monoclinic Sb2Hf3S6 (space group C2/m, No. 12) by ML-r2SCAN → DOS at the Fermi level 0.293 per eV per atom
trigonal intermetallic Ca4HfNb3Ru8 (space group P-3m1, No. 164) by ML-r2SCAN → solar absorptance αs (opaque) 43.0 %
hexagonal intermetallic ZrAu6Zn5 (space group P-6m2, No. 187) by ML-r2SCAN → optical dielectric constant (real part, 633 nm) -12.2
orthorhombic C5H9N2O8Yb (space group C222_1, No. 20) by ML-r²SCAN+rVV10 → density of states effective mass of holes 9.0 m0
CZn2BiN (space group P4/mmm) by ML-r2SCAN → absorptive part of the interband relative permittivity at 5 eV 8.19
antiperovskite Sr3BiN(100) on a cubic MgS(100) substrate by ML-r²SCAN+rVV10 with HSE06 band edges → conduction band step from MgS to Sr3BiN -0.82 eV
monoclinic SrNb(BiF4)F6 (space group P2/c, No. 13) by ML-r2SCAN → predicted lowest direct bandgap including spin-orbit interaction 4.42 eV
TiMn7 (space group Fm-3m) by ML-r2SCAN → single-crystal elastic constant C12 42 GPa